{"formula": "a-BO0.53N0.65", "xc": "ML-r²SCAN+rVV10", "remark": "a learned potential made the glass", "⟨CN_cation⟩": 3.41}
{"formula": "a-SiO2-B2O3-ZrO2 (molar ratio 65.2:12.4:22.5)", "xc": "ML-r²SCAN+rVV10", "remark": "a learned potential made the glass", "⟨CN_cation⟩": 4.07}